Surrogate-model predictions

## Ibam V6Si5(011) on Im-3m V(110)
surrogate r2SCAN+rVV10 results
work of separation: 4.42 J/m²

## Fm-3m LiF(100) covered by Pnma BaCu2Se2(100)
surrogate r2SCAN+rVV10 results
work of separation: 0.41 J/m²

## Pmn2_1 Cu2HgSiS4(110) covered by Fm-3m Al(100)
surrogate r2SCAN+rVV10 results
remark: this method failed a lab check: work of separation
work of separation: 0.88 J/m²

## P63/mmc Hf3Al3C5(0001) on Fm-3m MgO(100)
surrogate r2SCAN+rVV10 results
remark: this method failed a lab check: work of separation
work of separation: 1.15 J/m²

## Fd-3m YPt2(110) covered by Pm-3m MgAu(110)
surrogate r2SCAN+rVV10 results
work of separation: 2.34 J/m²

## P4/mmm BaNb4O6(001) covered by Pm-3m Ni3Si(111)
surrogate r2SCAN+rVV10 results
work of separation: 1.63 J/m²

## Pca2_1 HfO2(100) covered by Pm-3m NiAl(111)
surrogate r2SCAN+rVV10 results
remark: this method failed a lab check: work of separation
work of separation: 1.55 J/m²

## Pnma SnS(100) covered by I4/m Zr5Te4(110)
surrogate r2SCAN+rVV10 results
remark: this method failed a lab check: work of separation
work of separation: 0.48 J/m²

## P-3m1 BaMg2P2(0001) covered by F-43m AlP(111)A
surrogate r2SCAN+rVV10 results
work of separation: 1.27 J/m²

## Fm-3m TaC(100) on Pnma Sr2Si(001)
surrogate r2SCAN+rVV10 results
remark: this method failed a lab check: work of separation
work of separation: 1.01 J/m²

## F-43m ZnTe(110) covered by C2/m As2Te3(201)
surrogate r2SCAN+rVV10 results
work of separation: 0.23 J/m²

## P4/nmm SmSF(001) covered by Pm-3m SrTiO3(100)
surrogate r2SCAN+rVV10 results
work of separation: 1.02 J/m²

## Imm2 Cu2SnTe3(101) on Fm-3m Rh(111)
surrogate r2SCAN+rVV10 results
work of separation: 2.42 J/m²

## Ba(110)/SrF2(110) interface
surrogate r2SCAN+rVV10 results
remark: this method failed a lab check: a work of adhesion's change between two substrates
work of separation: 0.46 J/m²

## Fm-3m La(110) covered by Fm-3m NbC(100)
surrogate r2SCAN+rVV10 results
work of separation: 2.29 J/m²

## Pmmn Ag3Sn(100) covered by P-31c Ti3O(0001)
surrogate r2SCAN+rVV10 results
work of separation: 3.29 J/m²

## Pc Ag2ZnSiO4(010) covered by I4/mcm Hf2Ge(101)
surrogate r2SCAN+rVV10 results
remark: this method failed a lab check: work of separation
work of separation: 2.62 J/m²

## P63/mmc NiSb(10-11) on Pm-3m SrMg(110)
surrogate r2SCAN+rVV10 results
work of separation: 2.02 J/m²

## I4/mmm WSi2(101) on P63/mmc MnTe(10-10)
surrogate r2SCAN+rVV10 results
remark: this method failed a lab check: work of separation
work of separation: 1.2 J/m²

## Zn(0001)/Si-terminated CoSi(111) interface
surrogate r2SCAN+rVV10 results
remark: this method has passed no lab check, and failed one on pairs that react
work of separation: 2.41 J/m²

## I4/mmm Ca4P2O(001) covered by P-6m2 WC(10-10)
surrogate r2SCAN+rVV10 results
remark: this method failed a lab check: work of separation
work of separation: 1.22 J/m²

## Fm-3m GeTe(100) on P3121 BaZnO2(01-12)
surrogate r2SCAN+rVV10 results
work of separation: 1.14 J/m²

## Fm-3m Au(110) covered by P4_2/mnm V8N(100)
surrogate r2SCAN+rVV10 results
work of separation: 3.87 J/m²

## I41md NbP(001) on Pna21 ZnSiN2(010)
surrogate r2SCAN+rVV10 results
remark: this method failed a lab check: work of separation
work of separation: 3.21 J/m²